Approximate values from a learned model for known or invented materials (not calculations)

Q: What does ML-r2SCAN with hybrid band edges give for Nb₀.₉B₀.₁O₂.₄ on 4H-SiC (remark: a learned potential made the glass; this method failed a lab check)?
A: The electron injection barrier is -0.16 eV.